1. tetragonal FePd(001)/cubic BaF₂(110): ML-r2SCAN+rVV10 (remark: this method failed a lab check) interface separation energy 0.64 J m⁻²
2. I4/mcm Pt3Ge(101) on I4/mcm Zr2Ni(110): ML-r2SCAN+rVV10 (remark: this method failed a lab check) interface separation energy 5.09 J m⁻²
3. cubic CoS₂(100)/cubic SrPd₂(111): ML-r2SCAN+rVV10 (remark: this method failed a lab check) interface separation energy 1.76 J m⁻²
4. P4/mmm Sr2Nb5O9(001) on Fm-3m CaS(100), fit 2: ML-r2SCAN+rVV10 (remark: this method failed a lab check) interface separation energy 0.96 J m⁻²
5. P-4m2 AlGaAs2(100) [zincblende (110)] on P213 PtAl(110), fit 2: ML-r2SCAN+rVV10 (remark: this method failed a lab check) interface separation energy 1.92 J m⁻²
6. cubic GaP(110)/orthorhombic Bi₂GeO₅(100): ML-r2SCAN+rVV10 (remark: this method failed a lab check) interface separation energy 1.28 J m⁻²
7. tetragonal SnO₂(110)/cubic Rb₂TeCl₆(100), fit 3: ML-r2SCAN+rVV10 (remark: this method failed a lab check) interface separation energy 0.48 J m⁻²
8. tetragonal In(001)/cubic LaInO₃(110), fit 3: ML-r2SCAN+rVV10 (remark: this method failed a lab check) interface separation energy 0.87 J m⁻²
9. orthorhombic CsCuO(110)/orthorhombic Zn₂PN₃(100): ML-r2SCAN+rVV10 (remark: this method failed a lab check) interface separation energy 0.45 J m⁻²
10. Pm-3m NiAl(110) on Pn-3m SiC2N4(110): ML-r2SCAN+rVV10 (remark: this method failed a lab check) interface separation energy 0.54 J m⁻²
11. hexagonal TaB₂(101̄2)/TiO₂(100) (P4₂/mnm): ML-r2SCAN+rVV10 (remark: this method failed a lab check) interface separation energy 2.00 J m⁻²
12. tetragonal Ba₄Sb₂O(001)/tetragonal Ba₂TiSi₂O₈(110): ML-r2SCAN+rVV10 (remark: this method failed a lab check) interface separation energy 0.91 J m⁻²
13. trigonal AgScSe₂(0001)/cubic InSb(111)A: ML-r2SCAN+rVV10 (remark: this method failed a lab check) interface separation energy 1.01 J m⁻²
14. tetragonal TiSb₂(101)/tetragonal CuAlS₂(101): ML-r2SCAN+rVV10 (remark: this method failed a lab check) interface separation energy 0.88 J m⁻²
15. Fm-3m Pt(100) on R3m GeTe(11-20): ML-r2SCAN+rVV10 (remark: this method failed a lab check) interface separation energy 3.01 J m⁻²
16. rhombohedral Ni₃Se₂(101̄1)/tetragonal In₂S₃(001): ML-r2SCAN+rVV10 (remark: this method failed a lab check) interface separation energy 0.68 J m⁻²
17. cubic Mo(100)/hexagonal Ti(0001): ML-r2SCAN+rVV10 (remark: this method failed a lab check) interface separation energy 5.24 J m⁻²
18. trigonal MgBr₂(0001)/orthorhombic MoO₃(100): ML-r2SCAN+rVV10 (remark: this method failed a lab check) interface separation energy 0.13 J m⁻²
19. rhombohedral KHoS₂(0001)/orthorhombic GeS(100), fit 2: ML-r2SCAN+rVV10 (remark: this method failed a lab check) interface separation energy 0.23 J m⁻²
20. hexagonal YInO₃(112̄0)/hexagonal MoTe₂(0001): ML-r2SCAN+rVV10 (remark: this method failed a lab check) interface separation energy 0.45 J m⁻²
21. cubic ThN(100)/orthorhombic BaPdS₂(110): ML-r2SCAN+rVV10 (remark: this method failed a lab check) interface separation energy 1.95 J m⁻²
22. rhombohedral AgScO₂(0001)/rhombohedral InSe(0001): ML-r2SCAN+rVV10 (remark: this method failed a lab check) interface separation energy 0.80 J m⁻²
23. cubic TiN(100)/cubic Cu(100), fit 2: ML-r2SCAN+rVV10 (remark: this method failed a lab check) interface separation energy 1.76 J m⁻²
24. F-43m CuBr(110) on Pmc21 ScAlN2(010) [wurtzite (10-10)]: ML-r2SCAN+rVV10 (remark: this method failed a lab check) interface separation energy 1.40 J m⁻²